Rough figures, taken from calculations and perturbed at random.

Approximate r2SCAN | interstitial Ar (Ar_i) diffusion in zircon-type ZrSiO4 (I4_1/amd, No. 141, q=0) (remark: In r2SCAN a form with the displaced host atom further from the guest, or the host further rearranged, lies up to 0.2 eV below the lowest compact form) | migration barrier E_m in the [0 0 1] direction | about 0.3 eV
Based on approximate r2SCAN, the migration barrier E_m in the [0 1 0] direction for interstitial F (F_i) diffusion in β-gallium oxide (C2/m, No. 12, q=+1) (remark: The lowest form's or the saddle's largest moves, in the smaller cell and then in HSE06, add up to over 0.8 Å, so HSE06's value is less sure; At the highest saddle the closed shell isn't the lowest electronic state) is estimated at 0.87 eV.
As for interstitial Ru (Ru_i) diffusion in rutile titanium dioxide (P4_2/mnm, No. 136, q=+4, unpaired electrons: 2) (remark: r2SCAN's barrier changed by -0.53 eV from the smaller supercell to the larger, so it may not be converged in the cell's size), the migration barrier in the (0 0 1) plane with approximate r2SCAN comes out at 1.83 eV.
The predicted migration energy (E_m) for three-dimensional transport for interstitial Pd (Pd_i) diffusion in rhombohedral lanthanum aluminate (R-3c, No. 167, q=0), using approximate r2SCAN, is about 0.86 eV.
The predicted migration energy (E_m) for three-dimensional transport for interstitial Ga (Ga_i) diffusion in bixbyite yttrium oxide (Ia-3, No. 206, q=+1), using approximate HSE06, is about 0.42 eV.
As for interstitial Br (Br_i) diffusion in rhombohedral lithium tantalate (R3c, No. 161, q=-1) (remark: In r2SCAN another form that isn't compact lies up to 0.5 eV below the one that the barrier counts from; The lowest form's or the saddle's largest moves, in the smaller cell and then in HSE06, add up to over 0.8 Å, so HSE06's value is less sure), the migration energy (E_m) for three-dimensional transport with approximate HSE06 comes out at about 0.6 eV.
The entry for interstitial In (In_i) diffusion in bixbyite scandium oxide (Ia-3, No. 206, q=+1) records the approximate HSE06 migration energy (E_m) for three-dimensional transport as 1.54 eV.
Entry for interstitial Cl (Cl_i) diffusion in rutile tin dioxide (P4_2/mnm, No. 136, q=+1): approximate r2SCAN migration barrier E_m in the [0 0 1] direction = 0.81 eV.
For the migration energy (E_m) for three-dimensional transport of diffusion of B-site Zn via B vacancies in zinc-blende boron arsenide (F-43m, No. 216, q=-4) (remark: The guest and the vacancy have formal charges of one sign, so they may repel, and be kept together only by the definition; In r2SCAN a form with the empty site further from the guest, or the host further rearranged, lies up to 0.2 eV below the lowest compact form; The r2SCAN search in 216 sites also met a path whose top is at only about 3.1 eV), approximate HSE06 yields 3.82 eV.
Method: approximate HSE06; property: migration energy (E_m) for three-dimensional transport; structure: interstitial Cl (Cl_i) diffusion in wurtzite beryllium oxide (P6_3mc, No. 186, q=-1); value: about 1.98 eV.
If approximate r2SCAN is used for interstitial Ge (Ge_i) diffusion in diamond-cubic carbon (Fd-3m, No. 227, q=+2), the resulting migration energy (E_m) for three-dimensional transport is about 5.40 eV.
For interstitial Pt (Pt_i) diffusion in rutile titanium dioxide (P4_2/mnm, No. 136, q=+2), we find the approximate HSE06 migration barrier E_m in the [0 0 1] direction to be 1.22 eV.
With the approximate r2SCAN functional, the migration energy (E_m) for three-dimensional transport for Br migration by the interstitial mechanism in GaP (F-43m, zinc-blende, charge -1) (remark: The lowest form's or the saddle's largest moves, in the smaller cell and then in HSE06, add up to over 0.8 Å, so HSE06's value is less sure) works out to 1.02 eV.
Modelling diffusion of As-site Te via As vacancies in GaAs (gallium arsenide) (q=+2) (remark: The guest and the vacancy have formal charges of one sign, so they may repel, and be kept together only by the definition; The lowest form's or the saddle's largest moves, in the smaller cell and then in HSE06, add up to over 0.8 Å, so HSE06's value is less sure) with approximate r2SCAN, one finds that the migration energy (E_m) for three-dimensional transport is 2.18 eV.
Next is interstitial H (H_i) diffusion in ordered crystalline IGZO (P2/m, No. 10, q=+1), where approximate r2SCAN puts the migration barrier E_m in the [0 1 0] direction at 0.8 eV.
